Machine-learning estimates, not calculations

- wurtzite AlN (P63mc), Ti on Al's site next to interstitial C: surrogate HSE06 binding energy (positive if they attract) (between neutral defects) 1.65 eV